Estimates for ideal, clean interfaces

surrogate r²SCAN+rVV10 run on P21/m Ir4Si5(001) on P6/mmm YSi2(11-20) finished: work of interfacial separation = 2.35 J/m^2
surrogate r²SCAN+rVV10 run on Ba2BiSbO6(0001)/Mg3Nb6O11(0001) finished: work of interfacial separation = 2.27 J/m^2
surrogate r²SCAN+rVV10 run on HfB12(110)/GeS(001) (remark: this method failed a lab check: work of separation) finished: work of interfacial separation = 1.33 J/m^2
surrogate r²SCAN+rVV10 run on Al3Sc(111) coating on GeO2(101) (rutile structure) (remark: this method failed a lab check: a work of adhesion's change between two substrates) finished: work of separation (WoS) = 3.14 J/m^2
surrogate r²SCAN+rVV10 run on ScPt(111)/RuB2(100) finished: work of interfacial separation = 3.68 J/m^2
surrogate r²SCAN+rVV10 run on Nb5Ge3(110)/ferroelectric orthorhombic HfO2(100) (remark: this method failed a lab check: work of separation) finished: work of interfacial separation = 2 J/m^2
surrogate r²SCAN+rVV10 run on Tc(0001)/MgB9N(10-11) (remark: this method failed a lab check: work of separation) finished: work of interfacial separation = 4.04 J/m^2
surrogate r²SCAN+rVV10 run on P4/mmm NbIr(101) on P42/nmc Nb4O5(100) finished: work of interfacial separation = 4.17 J/m^2
surrogate r²SCAN+rVV10 run on P63/mmc Zr3Al3C5(0001) on P6/mmm BaAg5(0001) finished: work of interfacial separation = 2.11 J/m^2
surrogate r²SCAN+rVV10 run on Zr5Te4(100)/LuMg(110) finished: work of interfacial separation = 1.4 J/m^2
surrogate r²SCAN+rVV10 run on Tc(0001)/Li2ZrF6(10-10) (remark: this method failed a lab check: work of separation) finished: work of interfacial separation = 0.48 J/m^2
surrogate r²SCAN+rVV10 run on Co2Al9(001)/CoGa3(001) finished: work of interfacial separation = 3.28 J/m^2
surrogate r²SCAN+rVV10 run on Ca(111)/NiGe(011) finished: work of interfacial separation = 2.4 J/m^2
surrogate r²SCAN+rVV10 run on Im-3m W(100) on Cmcm Zr3AlN(010) finished: work of interfacial separation = 4.96 J/m^2
surrogate r²SCAN+rVV10 run on Cu(111)/cubic CdSe(111)A (remark: this method failed a lab check: work of separation) finished: work of interfacial separation = 1.03 J/m^2
surrogate r²SCAN+rVV10 run on MgV2O6(001)/BiNbO4(110) finished: work of interfacial separation = 1.33 J/m^2